Neural-network predictions for real and hypothetical materials (not first-principles results).

1. Nb2ZnAg2Cl4F5 (space group Cc): ML-r²SCAN+U vibrational free energy at 600 K -147 meV/atom
2. Zn$_4$MnTe$_5$ (space group R3m, rhombohedral): ML-DFT (r2SCAN) vibrational free energy at 600 K -208 meV/atom
3. PdCuCdSbSe$_4$ (space group I-4, tetragonal): ML-r²SCAN+rVV10 vibrational free energy at 600 K -210 meV/atom
4. As2Ta3S6 (space group P63/mcm): ML-DFT (r2SCAN) vibrational free energy at 600 K -116 meV/atom
5. KCrF$_4$ (space group P-31c, trigonal): ML-r²SCAN+U vibrational free energy at 600 K -94 meV/atom
6. Ni$_3$Cu (space group P4/mmm, tetragonal): ML-DFT (r2SCAN) vibrational free energy at 600 K -116 meV/atom
7. LaNi$_2$In (space group Fm-3m, cubic): ML-DFT (r2SCAN) vibrational free energy at 600 K -234 meV/atom
8. C$_6$H$_{18}$Cl$_4$P$_2$W (space group P2$_1$/c, monoclinic): ML-r²SCAN+rVV10 vibrational free energy at 600 K 121 meV/atom
9. V$_3$In (space group Pm-3n, cubic): ML-DFT (r2SCAN) vibrational free energy at 600 K -134 meV/atom
10. NbON (space group I4$_1$md, tetragonal): ML-DFT (r2SCAN) vibrational free energy at 600 K -29 meV/atom
11. K4TeSBr6Cl6 (space group Pna21): ML-r²SCAN+rVV10 vibrational free energy at 600 K -219 meV/atom
12. LaCoIn (space group C2/m): ML-DFT (r2SCAN) vibrational free energy at 600 K -210 meV/atom